{"compound": "Sr3As4", "space_group": "Fdd2", "system": "Te on As's site", "method": "ML-r2SCAN+rVV10 with HSE06 band edges", "remark": "further charges may be stable", "ε(1+/0) − Ev [eV]": 0.55}
{"compound": "Ga3Ni6Sb", "space_group": "P2_1/m", "method": "ML-r2SCAN", "B0 [GPa]": 161}
{"compound": "non-crystalline La0.58Ta0.26Hf0.16Ox", "method": "ML-r2SCAN with HSE06's shift", "remark": "a learned potential made the glass; this method failed a lab check", "estimated E_Tauc [eV]": 5.15}
{"compound": "Ca5Si8O21", "space_group": "C2/c", "system": "migration of the Ca vacancy, ion charge: 2, path: the easiest", "method": "ML-r2SCAN on a learned potential's paths", "migration energy [eV]": 1.63}
{"compound": "(10-10)-oriented PtCoSb2 surface", "space_group": "P-3m1", "method": "ML-r2SCAN+rVV10", "electron work function [eV]": 4.76}
{"compound": "Na(110) on top of NiGe(210) (MnP structure)", "method": "ML-r2SCAN+rVV10", "remark": "this method failed a lab check", "interface separation energy [J/m2]": 1.45}
{"compound": "crystalline Mo3WC4/Al2O3 stack, with 7 O/nm² at the interface", "method": "ML-r2SCAN", "remark": "a learned potential made the glass", "unrelaxed Wad [J/m2]": 1.80}
{"compound": "TaN(110) contact to 1L InSe", "method": "ML-r2SCAN+rVV10 with HSE06 band edges", "remark": "this method failed a lab check", "φBn [eV]": 0.99}